Surrogate-model predictions

CuAu3(100) [Pm-3m]/ZrTe3(001) [P21/m]; ML-r2SCAN+rVV10; work of separation: 1.2 J/m²
Fm-3m Au(100) on P-421c Pd4Se(001); ML-r2SCAN+rVV10; work of separation: 2.9 J/m²
BaMgF4(010) [Cmc21]/ZnV2O6(001) [C2/m]; ML-r2SCAN+rVV10; work of separation: 0.6 J/m²
NbAs(001) [I41md]/Gd2BiO2(101) [I4/mmm]; ML-r2SCAN+rVV10; work of separation: 2.3 J/m²
Re(0001) [P63/mmc]/Ni2In3(0001) [P-3m1]; ML-r2SCAN+rVV10; work of separation: 2.9 J/m²
YCo5(0001) [P6/mmm]/InOF(100) [Fddd]; ML-r2SCAN+rVV10 (remark: this method failed a lab check: work of separation); work of separation: 2.4 J/m²
I-4 ZnAl2Te4(100) on F-43m GaP(100); ML-r2SCAN+rVV10; work of separation: 1.7 J/m²
PdCoO2(0001) [R-3m]/KTbS2(0001) [R-3m]; ML-r2SCAN+rVV10 (remark: this method failed a lab check: work of separation); work of separation: 0.9 J/m²
Ga2O3(01-12) [R-3c]/BN(100) [F-43m]; ML-r2SCAN+rVV10; work of separation: 3.9 J/m²
BaTiO3(110) [P4mm]/Mg2GeO4(110) [Fd-3m]; ML-r2SCAN+rVV10; work of separation: 2.9 J/m²
V2GaC(0001) [P63/mmc]/V3Sb(100) [Pm-3n]; ML-r2SCAN+rVV10; work of separation: 4.4 J/m²
MnPt(001) [P4/mmm]/ZnCr2O4(100) [Fd-3m]; ML-r2SCAN+rVV10 (remark: this method failed a lab check: work of separation); work of separation: 2.8 J/m²
NdGa2(0001) [P6/mmm]/Rb2PtS2(011) [Immm]; ML-r2SCAN+rVV10 (remark: this method failed a lab check: work of separation); work of separation: 1 J/m²
Fm-3m ZrO2(110) on P-3m1 SrMg2N2(0001); ML-r2SCAN+rVV10; work of separation: 1.7 J/m²
Rb2O(100) [Fm-3m]/RuAl2(111) [Fddd]; ML-r2SCAN+rVV10; work of separation: 1 J/m²
GeTe(11-20) [R3m]/SiC(110) [F-43m]; ML-r2SCAN+rVV10; work of separation: 2 J/m²
F-43m Li2AgSb(110) on Fm-3m SrF2(110); ML-r2SCAN+rVV10; work of separation: 0.7 J/m²
LuRh2(111) [Fd-3m]/LaRh2(111) [Fd-3m]; ML-r2SCAN+rVV10; work of separation: 4.2 J/m²
BeTe(111)B [F-43m]/Si(111) [Fd-3m]; ML-r2SCAN+rVV10; work of separation: 0.9 J/m²
P4/mbm V3B2(201) on I4/mcm TlInTe2(110); ML-r2SCAN+rVV10 (remark: this method failed a lab check: work of separation); work of separation: 2 J/m²
Zr2Ni(211) [I4/mcm]/YbHg(110) [Pm-3m]; ML-r2SCAN+rVV10; work of separation: 2.4 J/m²
ThNi2(0001) [P6/mmm]/Fe3Al2Si4(010) [Cmcm]; ML-r2SCAN+rVV10; work of separation: 4.6 J/m²
Pt3Si(110) [C2/m]/RbTbSe2(10-14) [R-3m]; ML-r2SCAN+rVV10 (remark: this method failed a lab check: work of separation); work of separation: 1.1 J/m²
MoO2(101) [P42/mnm]/MoC(11-20) [P-6m2]; ML-r2SCAN+rVV10; work of separation: 3.7 J/m²
Be(0001) on Ca-ended CaTiO3(010) (orthorhombic perovskite structure); ML-r2SCAN+rVV10 (remark: this method failed a lab check: a work of adhesion's change between two substrates); work of separation: 1.1 J/m²
Y2BiO2(103) [I4/mmm]/WP2(111) [Cmc21]; ML-r2SCAN+rVV10; work of separation: 1.5 J/m²
In(101) [I4/mmm]/Pd5B2(100) [C2/c]; ML-r2SCAN+rVV10; work of separation: 2.8 J/m²
Er(0001) [P63/mmc]/CsS(010) [Immm]; ML-r2SCAN+rVV10 (remark: this method failed a lab check: work of separation); work of separation: 1.7 J/m²
TaSb2(10-1) [C2/m]/Ta2O5(100) [C2/c]; ML-r2SCAN+rVV10 (remark: this method failed a lab check: work of separation); work of separation: 0.4 J/m²
Nb(100) [Im-3m]/La(0001) [P63/mmc]; ML-r2SCAN+rVV10; work of separation: 2.7 J/m²
Ti2AlC(0001) [P63/mmc]/Cu2SnTe3(101) [Imm2]; ML-r2SCAN+rVV10; work of separation: 2.9 J/m²
GdSb(100) [Fm-3m]/B6P(10-11) [R-3m]; ML-r2SCAN+rVV10 (remark: this method failed a lab check: work of separation); work of separation: 2.3 J/m²